Crystal & Symmetry & Method & Real part of the complex refractive index at 589 nm \\
\hline
monoclinic lithium calcium sulfide (Li₂CaS₃) & C2/m & ML-r2SCAN shifted to the HSE06 gap & 2.32 \\
orthorhombic mercury zinc selenide (Hg₂ZnSe₃) & Imm2 & ML-r2SCAN+rVV10 shifted to the HSE06 gap & 3.09 \\
orthorhombic U₂TeS₃Br₄ & P2₁2₁2₁ & ML-r2SCAN+rVV10 shifted to the HSE06 gap & 2.58 \\
cubic strontium bismuth scandium oxide (Sr₂BiScO₆) & Fm3̄m & ML-r2SCAN shifted to the HSE06 gap & 2.05 \\
triclinic C₈H₇N₃O₃S & P1̄ & ML-r2SCAN+rVV10 shifted to the HSE06 gap & 1.89 \\
K2NaScO3 & Cmme & ML-r2SCAN+U shifted to the HSE06 gap & 1.72 \\
tetragonal potassium indium uranium chloride (K₂InUCl₆) & I4/m & ML-r2SCAN+U+rVV10 shifted to the HSE06 gap & 1.81 \\
triclinic Cu₂Mn(PO₄)₂ & P1̄ & ML-r2SCAN+U shifted to the HSE06 gap & 1.94 \\
tetragonal AgBSiSe₄ & I4̄ & ML-r2SCAN+rVV10 shifted to the HSE06 gap & 2.79 \\
triclinic C₈H₁₄O₂N₂ & P1̄ & ML-r2SCAN+rVV10 shifted to the HSE06 gap & 1.62 \\
Ag2Mn3Br8 & C2/m & ML-r2SCAN+rVV10 shifted to the HSE06 gap & 2.03 \\
CaAuF5 & C2/c & ML-r2SCAN+U shifted to the HSE06 gap & 1.56 \\
RbYbF4 & I41/a & ML-r2SCAN shifted to the HSE06 gap & 1.42 \\
triclinic Na₃Mo₂O₈(PO₃) & P1̄ & ML-r2SCAN+U shifted to the HSE06 gap & 1.89 \\
CeNbMoO6 & P42nm & ML-r2SCAN+U shifted to the HSE06 gap & 2.47 \\
orthorhombic In₄As₂Se₃ & Cmm2 & ML-r2SCAN+rVV10 shifted to the HSE06 gap & 3.21 \\
orthorhombic strontium calcium nickel fluoride (SrCaNi₂F₈) & Cmmm & ML-r2SCAN+U shifted to the HSE06 gap & 1.49 \\
K8TiMo6O24 & C2/m & ML-r2SCAN shifted to the HSE06 gap & 1.87 \\
cubic thallium bismuth neptunium oxide (Tl₂BiNpO₆) & Fm3̄m & ML-r2SCAN+U shifted to the HSE06 gap & 2.85 \\
rhombohedral mercury nickel platinum oxide (HgNiPt₃O₈) & R3̄m & ML-r2SCAN+U shifted to the HSE06 gap & 2.57 \\
monoclinic thallium technetium chloride (Tl₂TcCl₈) & C2/m & ML-r2SCAN+rVV10 shifted to the HSE06 gap & 2.34 \\
rhombohedral strontium calcium bismuth nitride (Sr₂₁Ca₃Bi₈N₂₄) & R3 & ML-r2SCAN shifted to the HSE06 gap & 3.02 \\
Sr2BiMnO6 & P21/c & ML-r2SCAN shifted to the HSE06 gap & 2.99 \\
Na3EuP2 & P-3m1 & ML-r2SCAN shifted to the HSE06 gap & 2.82 \\
tetragonal TlAgBiPb₂F₁₃ & P4₂nm & ML-r2SCAN shifted to the HSE06 gap & 1.77 \\
triclinic Li₃La₃TiGa₂AuO₁₀ & P1̄ & ML-r2SCAN shifted to the HSE06 gap & 2.38 \\
monoclinic Sn₂Ge₇C₇N₂₀ & Pc & ML-r2SCAN shifted to the HSE06 gap & 2.13 \\
monoclinic silver calcium cobalt fluoride (AgCaCoF₆) & C2/c & ML-r2SCAN+U shifted to the HSE06 gap & 2.00 \\
orthorhombic Pb₆YO₇Br & Cmcm & ML-r2SCAN+rVV10 shifted to the HSE06 gap & 2.42 \\
rhombohedral indium molybdenum oxide (In₆MoO₁₂) & R3̄ & ML-r2SCAN shifted to the HSE06 gap & 2.32 \\
tetragonal sodium strontium bismuth antimonide (Na₂Sr₂BiSb) & P4mm & ML-r2SCAN shifted to the HSE06 gap with spin–orbit coupling & 3.80 \\
triclinic Mg₂Ti₃Cr₃PdF₂₄ & P1 & ML-r2SCAN+U shifted to the HSE06 gap & 1.61 \\